Within ML-r2SCAN meta-GGA, MnFe2B (space group I-4) is found to have a ħω_p of 2.20 eV.

silver(111)/lithium carbonate (001) (zabuyelite type) was studied in ML-r2SCAN+rVV10 with HSE06 band edges, where its n-type Schottky barrier height equals 3.86 eV.

Within ML-r2SCAN+U, monoclinic Mo1 Na2 Ni3 O12 Sr2 Te1 (space group C2/m, no. 12) is found to have an estimated bandgap of 2.71 eV.

Within ML-HSE06 hybrid DFT, a native Ta interstitial in orthorhombic gallium tantalate (GaTaO₄) (space group Pbcn, no. 60) (remark: further charges may be stable) is found to have an acceptor level (0/-) above Ev of 4.29 eV.

Within ML-r2SCAN+U, monoclinic Ba1 O10 P2 V2 (space group P2₁/c, no. 14) is found to have an effective mass of electrons of 14.5 mₑ.

Within ML-r2SCAN meta-GGA, the orthorhombic Cu2 Rh1 Si1 (111) surface (space group Cmcm, no. 63) is found to have a work function Φ of 4.71 eV.

Within ML-HSE06 hybrid DFT, orthorhombic Ba2 C1 Mg2 N4 (space group Pnma, no. 62) is found to have a high-frequency dielectric constant ε∞ of 4.52.

A dilute Ga impurity in hexagonal yttrium (Y) (space group P6₃/mmc, no. 194) was studied in ML-r2SCAN meta-GGA, where its heat of solution with respect to the pure elemental solute equals -0.95 eV.

Within ML-HSE06 hybrid DFT, Ba3CuMnO6 (space group C2/c) is found to have an estimated bandgap of 3.24 eV.

A single Sc ↔ Ta site swap in orthorhombic O7 Sc3 Ta1 (space group Cmcm, no. 63) (charge: 0) was studied in ML-r2SCAN meta-GGA, where its site-exchange energy for two neighboring atoms equals 0.73 eV.

Within ML-r2SCAN meta-GGA, trigonal Al1 P1 S1 Zn1 (space group P3m1, no. 156) is found to have an estimated bandgap of 2.60 eV.

InAs0.9375Sb0.0625/GaP0.0625Sb0.9375 on GaSb(001) was studied in ML-HSE06 + SOC (remark: this method failed a lab check), where its conduction-band offset (GaP₀.₀₆₂₅Sb₀.₉₃₇₅ minus InAs₀.₉₃₇₅Sb₀.₀₆₂₅) equals 0.82 eV.

Within ML-r2SCAN+rVV10, the (11-24) surface of MgTe (space group P63/mmc) is found to have an E_vac − E_VBM of 5.21 eV.

LaHfSn5IrRh (space group I-4m2) was studied in ML-r2SCAN meta-GGA, where its ħω_p equals 3.12 eV.

trigonal dititanium oxide (0001)/cubic cesium auride (110) was studied in ML-r2SCAN+rVV10 (remark: this method failed a lab check), where its work of separation equals 1.67 J/m².

the orthorhombic Ga1 Sb3 Sr3 (001) surface (space group Cmce, no. 64) was studied in ML-r2SCAN+rVV10, where its surface energy σ equals 0.51 J/m².